Surrogate-model predictions

hexagonal Nb3S4(10-10)/trigonal TiTe2(0001) interface by estimated r2SCAN+rVV10 => work of separation 1.11 J/m²
CrB-type TaB(010)/fcc Pd(110) interface by estimated r2SCAN+rVV10 => work of separation 5.46 J/m²
TiSi-terminated Ti5Si3(0001)–Ag(001) interface by estimated r2SCAN+rVV10 (remark: this method has passed no lab check, and failed one on pairs that react) => work of separation 2.23 J/m²
Ir(001) on NiGe(210) (MnP structure) by estimated r2SCAN+rVV10 (remark: this method has passed no lab check, and failed one on pairs that react) => work of separation 3.97 J/m²
Cmcm VB(111) on R-3m RbHoS2(0001) by estimated r2SCAN+rVV10 (remark: this method failed a lab check: work of separation) => work of separation 0.36 J/m²
cubic YMg(100)/hexagonal ZnO(10-10) interface by estimated r2SCAN+rVV10 (remark: this method failed a lab check: work of separation) => work of separation 2.46 J/m²
Pnma Ru2Si(010) on R-3m CaCN2(01-12) by estimated r2SCAN+rVV10 (remark: this method failed a lab check: work of separation) => work of separation 1.03 J/m²
Al-terminated V2AlC(0001)–Pd(001) interface by estimated r2SCAN+rVV10 (remark: this method has passed no lab check, and failed one on pairs that react) => work of separation 4.9 J/m²
P21/c Pt5Se4(001) on R-3m Ba2NF(10-14) by estimated r2SCAN+rVV10 (remark: this method failed a lab check: work of separation) => work of separation 1.42 J/m²
P21/m ZrTe3(10-1) on P63mc MoN(10-11) by estimated r2SCAN+rVV10 => work of separation 1.75 J/m²
HfGeO4(112)–Sr(111) interface by estimated r2SCAN+rVV10 (remark: this method failed a lab check: a work of adhesion's change between two substrates) => work of separation 2.47 J/m²
I4/m Nb5Te4(100) on I-42d ZnGeP2(100) by estimated r2SCAN+rVV10 (remark: this method failed a lab check: work of separation) => work of separation 0.84 J/m²
I-4 Cu2ZnSnSe4(100) on R-3m LiCoO2(10-14) by estimated r2SCAN+rVV10 => work of separation 0.35 J/m²
fcc Pt(110)/monoclinic TaSe3(001) interface by estimated r2SCAN+rVV10 => work of separation 2.05 J/m²
Pd(111) on TaN(10−11) (ε-TaN structure) by estimated r2SCAN+rVV10 (remark: this method has passed no lab check, and failed one on pairs that react) => work of separation 3.58 J/m²
B-terminated Ta2B(001)–Pb(001) interface by estimated r2SCAN+rVV10 (remark: this method has passed no lab check, and failed one on pairs that react) => work of separation 1.8 J/m²
tetragonal Pd4S(001)/hexagonal AlB2(0001) interface by estimated r2SCAN+rVV10 => work of separation 4.88 J/m²
tetragonal PaAs2(001)/cubic CsPbBr3(100) interface by estimated r2SCAN+rVV10 (remark: this method failed a lab check: work of separation) => work of separation 0.92 J/m²
tetragonal ZnGa2Se4(100)/β-In2S3(001) interface by estimated r2SCAN+rVV10 => work of separation 0.21 J/m²
rhombohedral Cs2O(0001)/tetragonal Ba2PbO4(110) interface by estimated r2SCAN+rVV10 => work of separation 0.49 J/m²
rhombohedral NaInS2(10-14)/monoclinic Cu2SnS3(010) interface by estimated r2SCAN+rVV10 => work of separation 0.66 J/m²
rutile-type SiO2(110)–TiAl(101) interface by estimated r2SCAN+rVV10 (remark: this method failed a lab check: a work of adhesion's change between two substrates) => work of separation 1.39 J/m²
hexagonal NbB2(10-11)/trigonal CaZn2As2(10-11) interface by estimated r2SCAN+rVV10 (remark: this method failed a lab check: work of separation) => work of separation 1.05 J/m²
L12 VRh3(111)/rhombohedral Th3N4(0001) interface by estimated r2SCAN+rVV10 (remark: this method failed a lab check: work of separation) => work of separation 2.24 J/m²
C15 NdMg2(111)/trigonal CaCd2Sb2(0001) interface by estimated r2SCAN+rVV10 (remark: this method failed a lab check: work of separation) => work of separation 1.69 J/m²
P63/mmc WSe2(0001) on R-3 MnTiO3(0001) by estimated r2SCAN+rVV10 => work of separation 0.45 J/m²
bcc W(110)/bcc Ta(100) interface by estimated r2SCAN+rVV10 => work of separation 5.15 J/m²
tetragonal Ti5Te4(100)/orthorhombic Sr3GeO(100) interface by estimated r2SCAN+rVV10 (remark: this method failed a lab check: work of separation) => work of separation 0.75 J/m²
pyrite-type PdSb2(111)/L12 ScRh3(111) interface by estimated r2SCAN+rVV10 => work of separation 2.94 J/m²
rhombohedral NiBr2(0001)/orthorhombic FeSe2(010) interface by estimated r2SCAN+rVV10 => work of separation 0.25 J/m²
cubic MgRh2O4(100)/tetragonal Ba2SnO4(001) interface by estimated r2SCAN+rVV10 => work of separation 1.75 J/m²
RhSi(110)–CoAl(110) interface by estimated r2SCAN+rVV10 (remark: this method has passed no lab check, and failed one on pairs that react) => work of separation 3.34 J/m²